Surrogate-model predictions

{"compound": "scandium oxide (Sc2O3)", "space_group": "Ia-3, No. 206", "system": "vacancy-mediated Br diffusion on the O sublattice, bixbyite, charge state +3", "method": "ML-HSE06", "migration barrier [eV]": 2.22}
{"compound": "beryllium oxide (BeO)", "space_group": "P6_3mc, No. 186", "system": "Pt_i diffusion, wurtzite, charge state +1", "method": "ML-estimated r2SCAN", "migration barrier [eV]": 1.2}
{"compound": "CdTe", "space_group": "F-43m", "system": "Au migration by the interstitial mechanism, zinc-blende, charge +1", "method": "ML-r2SCAN", "migration barrier [eV]": 0.48}
{"compound": "tungsten selenide (WSe2)", "space_group": "P6_3/mmc, No. 194", "system": "F_i diffusion, bulk 2H, charge state +1", "method": "estimated HSE06", "migration barrier [eV]": 1.85}
{"compound": "InP", "space_group": "F-43m", "system": "Hf migration by the interstitial mechanism, zinc-blende, charge +1", "method": "ML-predicted r2SCAN", "migration barrier [eV]": 1.46}
{"compound": "SiC", "space_group": "P6_3mc, No. 186", "system": "vacancy-mediated As diffusion on the C sublattice, 4H, charge state +2", "method": "ML-estimated r2SCAN", "migration barrier [eV]": 4.77}
{"compound": "yttrium fluoride (YF3)", "space_group": "Pnma, No. 62", "system": "Cu_i diffusion, orthorhombic, charge state +2", "method": "ML-estimated r2SCAN", "migration barrier [eV]": 1.66}
{"compound": "aluminum oxide (Al2O3)", "space_group": "R-3c, No. 167", "system": "N_i diffusion, corundum, charge state -1", "method": "ML-r2SCAN", "migration barrier [eV]": 1.84}
{"compound": "yttrium oxide (Y2O3)", "space_group": "Ia-3, No. 206", "system": "As_i diffusion, bixbyite, charge state +5", "method": "estimated HSE06", "migration barrier [eV]": 2.19}
{"compound": "CaF2", "space_group": "Fm-3m", "system": "I migration by the vacancy mechanism, fluorite-type, on F's site, paired with a vacancy of F, charge -1", "method": "ML-predicted HSE06", "migration barrier [eV]": 2.93}
{"compound": "GeO2", "space_group": "P3_121, No. 152", "system": "vacancy-mediated Se diffusion on the O sublattice, α-quartz, charge state +2", "method": "ML-r2SCAN", "migration barrier [eV]": 2.88}
{"compound": "hafnium oxide (HfO2)", "space_group": "P2_1/c, No. 14", "system": "vacancy-mediated N diffusion on the O sublattice, monoclinic, charge state +3", "method": "ML-predicted r2SCAN", "migration barrier [eV]": 1.97}